Surrogate-model predictions

monoclinic Sr2Ru3O10(10-1)/tetragonal lead titanate (100) stack by surrogate r2SCAN+rVV10 (remark: this method failed a lab check: work of separation) -> work per unit area to separate the interface into two free surfaces 1.85 J/m²
cubic PtSn2(111)/L12 ScRh3(110) stack by surrogate r2SCAN+rVV10 -> work per unit area to separate the interface into two free surfaces 3.25 J/m²
P63/m Ti3Se4(10-10) on Pbcm TlF(100) by surrogate r2SCAN+rVV10 (remark: this method failed a lab check: work of separation) -> work per unit area to separate the interface into two free surfaces 0.8 J/m²
hexagonal lead iodide (0001)/rhombohedral RbDyS2(11-20) stack by surrogate r2SCAN+rVV10 -> work per unit area to separate the interface into two free surfaces 0.27 J/m²
P63mc AlN(10-10) on R-3m Bi4Te3(10-14) by surrogate r2SCAN+rVV10 -> work per unit area to separate the interface into two free surfaces 1.18 J/m²
Pnma ZrGe(010) on C2221 Y3TaO7(100) by surrogate r2SCAN+rVV10 (remark: this method failed a lab check: work of separation) -> work per unit area to separate the interface into two free surfaces 2.01 J/m²
hexagonal beryllium oxide (10-10)/orthorhombic potassium aurate (010) stack by surrogate r2SCAN+rVV10 -> work per unit area to separate the interface into two free surfaces 0.26 J/m²
cubic Co2MnGa(100)/tetragonal PZT 50/50 (100) [perovskite (110)] stack by surrogate r2SCAN+rVV10 (remark: this method failed a lab check: work of separation) -> work per unit area to separate the interface into two free surfaces 2.08 J/m²
cubic gallium phosphide (111)A/cubic lithium sulfide (111) stack by surrogate r2SCAN+rVV10 -> work per unit area to separate the interface into two free surfaces 0.89 J/m²
hexagonal ruthenium(0001)/trigonal SrMg2Sb2(0001) stack by surrogate r2SCAN+rVV10 (remark: this method failed a lab check: work of separation) -> work per unit area to separate the interface into two free surfaces 2.15 J/m²
half-Heusler yttrium platinum antimonide (110)/trigonal bismuth phosphate (10-10) stack by surrogate r2SCAN+rVV10 -> work per unit area to separate the interface into two free surfaces 1.59 J/m²
B2 HoMg(110)/tetragonal Hf2Ge(112) stack by surrogate r2SCAN+rVV10 -> work per unit area to separate the interface into two free surfaces 2.66 J/m²
fcc copper(100)/h-YInO3(10-10) stack by surrogate r2SCAN+rVV10 (remark: this method failed a lab check: work of separation) -> work per unit area to separate the interface into two free surfaces 1.39 J/m²
trigonal Sb2Te(0001)/tetragonal tin(110) stack by surrogate r2SCAN+rVV10 -> work per unit area to separate the interface into two free surfaces 0.55 J/m²
bcc lithium(110)/cubic barium oxide (100) stack by surrogate r2SCAN+rVV10 (remark: this method failed a lab check: work of separation) -> work per unit area to separate the interface into two free surfaces 0.69 J/m²
tetragonal bismuth oxychloride (001)/tetragonal zinc gallium selenide (001) stack by surrogate r2SCAN+rVV10 -> work per unit area to separate the interface into two free surfaces 0.52 J/m²